## monoclinic Al4 Ba1 O7 (C2/c)
an ML model of a calculation of effective masses (r2SCAN on HSE06's structure, without spin-orbit coupling) results
mean hole mass: 2.19 mₑ

## triclinic Ag10 Ge3 S11 (P-1), (212) slab
ML-DFT (r2SCAN) results
surface energy: 0.29 J/m2

## monoclinic ordered W0.5Mo0.5O3 (Pm), vacancy on the O sublattice (V_O)
ML-r2SCAN with HSE06 band edges results
remark: further charges may be stable
transition level above valence band (+1/0): 2.99 eV

## amorphous La–Si–Y–O–N (21.9 at.% La, 14.1 at.% Si, 3.1 at.% Y, 51.1 at.% O and 9.7 at.% N)
ML-DFT (r2SCAN) results
remark: a learned potential made the glass
estimated gap with tail states: 3.43 eV

## LaScO3/KTaO3, (001) orientation, at the in-plane lattice constant of SrSnO3
an ML model of a dielectric-dependent hybrid + spin-orbit coupling results
remark: this method failed a lab check
electron barrier from the first layer into the second: -2.48 eV

## amorphous FeBP (atomic ratio Fe:B:P = 21:62:17)
ML-DFT (r2SCAN) results
remark: a learned potential made the glass
formation energy: 0.06 eV/atom

## ScAlN2(010) [wurtzite (10-10)] on a Ca3BN3(110) substrate
ML-r2SCAN+rVV10 with HSE06 band edges results
valence offset (film less substrate): -1.03 eV

## hexagonal Co6 In1 Ni1 (P-6m2)
ML-DFT (r2SCAN) results
bulk modulus: 179 GPa